intermetallic LaNi (Pm-3m) by ML-r2SCAN meta-GGA → resistivity at 300 K 32 μΩ cm
amorphous 39.9In2O3-33.6SnO2-26.6SiO2 (mol%) by ML-r²SCAN+rVV10 (remark: a learned potential made the glass) → Young's modulus 103 GPa
bismuth indium sulfide BiIn3S6 (P21/m) by ML-r²SCAN+rVV10 → shear modulus 22 GPa
AlCr9Ga2PN2 (Pm) by ML-r2SCAN meta-GGA → bulk modulus 116 GPa
CuCaIn4Se8 (R3m) by ML-r2SCAN meta-GGA → energy of formation -0.8 eV per atom
amorphous As11P10Se79 by ML-r²SCAN+rVV10 (remark: a learned potential made the glass) → Young's modulus 13 GPa
film of MgTi on a-HfSiO4 by ML-r2SCAN meta-GGA (remark: a learned potential made the glass; this method failed a lab check) → effective work function 3.7 eV
iridium(III) sulfate (R-3), calculated at 300 K by ML-r2SCAN meta-GGA → isotopically pure lattice thermal conductivity 1.7 W/(m K)
a-Zr0.57Hf0.43O1.042N0.639 by ML-r²SCAN+rVV10 (remark: a learned potential made the glass) → density 7.5 g/cm³
Mg in Ir at 650 K by ML-r2SCAN meta-GGA → free energy of segregation to grain boundaries -0.4 eV
antifluorite beryllium carbide, Al-for-Be substitution (AlBe) by ML-HSE06 hybrid DFT (remark: further charges may be stable) → transition level above valence band (+1/0) 1.9 eV
a-Si0.5Mg0.3Sc0.2O1.393N0.138 by ML-r2SCAN meta-GGA (remark: a learned potential made the glass) → predicted gap with tail states 3.7 eV